- Ba$_8$Co$_3$O$_8$ (C2/m): ML-r2SCAN+U m$_e$* 2.58 m₀
- C$_{14}$H$_{12}$N$_2$O$_6$ (P2$_1$/c): ML-r2SCAN+rVV10 m$_e$* 5.8 m₀